the Os(0001)/1L-GeS junction was studied in ML-r2SCAN+rVV10 with HSE06 band edges (remark: this method failed a lab check), where its electron barrier equals 0.9 eV.
Within ML-r2SCAN+rVV10 with HSE06 band edges, the Td-WTe2/1L-arsenene junction (remark: this method failed a lab check) is found to have an electron barrier of 1.2 eV.
Within ML-r2SCAN+rVV10 with HSE06 band edges, monolayer MoSi2N4 on Pt(110) (remark: this method failed a lab check) is found to have an electron barrier of 0.5 eV.
the IrTe2/1L-HfSe2 junction was studied in ML-r2SCAN+rVV10 with HSE06 band edges (remark: this method failed a lab check), where its electron barrier equals 0.3 eV.